Learned estimates of DFT results for materials that may not exist (not calculations).

* AuCr on a-HfO$_2$: ML-DFT (r2SCAN) (remark: a learned potential made the glass; this method failed a lab check) metal gate effective work function 4.22 eV
* crystalline HfN on a-HfO$_2$: ML-DFT (r2SCAN) (remark: a learned potential made the glass; this method failed a lab check) metal gate effective work function 3.55 eV
* LaNi on a-ZrO$_2$, with 4.5 O/nm² at the interface: ML-DFT (r2SCAN) (remark: a learned potential made the glass; this method failed a lab check) metal gate effective work function 3.49 eV
* Pt on a-SiO$_2$: ML-DFT (r2SCAN) (remark: a learned potential made the glass; this method failed a lab check) metal gate effective work function 5.15 eV
* NiRh on a-ZrO$_2$: ML-DFT (r2SCAN) (remark: a learned potential made the glass; this method failed a lab check) metal gate effective work function 4.60 eV
* crystalline NbTiN$_2$ on a-Al$_2$O$_3$, with 7 O/nm² at the interface: ML-DFT (r2SCAN) (remark: a learned potential made the glass; this method failed a lab check) metal gate effective work function 5.89 eV
* BeZr on amorphous Al2O3 with 2 O/nm² between them: ML-DFT (r2SCAN) (remark: a learned potential made the glass; this method failed a lab check) metal gate effective work function 3.61 eV
* CoV on a-SiO$_2$: ML-DFT (r2SCAN) (remark: a learned potential made the glass; this method failed a lab check) metal gate effective work function 4.04 eV
* Ir3Ag on amorphous Al2O3: ML-DFT (r2SCAN) (remark: a learned potential made the glass; this method failed a lab check) metal gate effective work function 4.45 eV
* Si$_3$Pt on a-ZrO$_2$: ML-DFT (r2SCAN) (remark: a learned potential made the glass; this method failed a lab check) metal gate effective work function 3.85 eV
* crystalline AgPb on amorphous HfSiO4: ML-DFT (r2SCAN) (remark: a learned potential made the glass; this method failed a lab check) metal gate effective work function 4.24 eV
* crystalline Zr3MoC4 on amorphous HfSiO4: ML-DFT (r2SCAN) (remark: a learned potential made the glass; this method failed a lab check) metal gate effective work function 4.35 eV
* CaTl on a-SiO$_2$: ML-DFT (r2SCAN) (remark: a learned potential made the glass; this method failed a lab check) metal gate effective work function 3.11 eV
* MgRh on a-ZrO$_2$: ML-DFT (r2SCAN) (remark: a learned potential made the glass; this method failed a lab check) metal gate effective work function 3.78 eV
* crystalline NbW on a-ZrO$_2$: ML-DFT (r2SCAN) (remark: a learned potential made the glass; this method failed a lab check) metal gate effective work function 3.79 eV
* PtV on a-Al$_2$O$_3$: ML-DFT (r2SCAN) (remark: a learned potential made the glass; this method failed a lab check) metal gate effective work function 4.53 eV